Estimates only: a machine-learned model predicted what each named method would give, and no value below is a calculation or measurement. Some random noise has been added.

The predicted work of separation after relaxation for the interface between RuAl (110) and Al2O3 (100) (β-gallia structure) containing a sheet density of 1.1e15 S atoms per cm² (remark: this method failed a lab check: a work of adhesion's change between two substrates), using ML-predicted r2SCAN+rVV10, is 0.5 J/m^2.
The short answer is that the ML-predicted r2SCAN+rVV10 relaxed separation energy per unit area for the Al (111)/HfSi2 (101) (C49 type) stack with H at 0.90 monolayer coverage between the layers (remark: this method has passed no lab check, and failed one on pairs that react) is 1.2 J/m^2.
What does ML-predicted DFT-r2SCAN give for the relaxed work of separation (cost per unit area of detaching the film, with the impurity on the more favourable face) of Pt (001) in contact with GaPO4 (01-12) (berlinite type) across an interface containing an amount of Cl equivalent to 0.88 ML (remark: not checked against measurements)? 0.12 J/m^2.
Result for In (101) in contact with TiSi (210) (FeB type) across an interface containing 6.9 atoms/nm² of N (remark: this method has passed no lab check, and failed one on pairs that react), ML-predicted r2SCAN+rVV10 level, impurity-modified work of separation: about 1.23 J/m^2.
Note on VC (001) (rock salt type) coated with In (101), with N at 0.44 monolayer coverage at the boundary (remark: this method has passed no lab check, and failed one on pairs that react): work of separation after relaxation with ML-predicted r2SCAN+rVV10 is about 1.1 J/m^2.
At the ML-predicted r2SCAN+rVV10 level, the relaxed adhesion energy (work per area to split the interface, minimized over which surface keeps the impurity) for TiN (001) deposited over B at 1/4 monolayer coverage on Nb2O5 (111) (B-type pentoxide type) (remark: this method failed a lab check: a work of adhesion's change between two substrates) is 1.4 J/m^2.
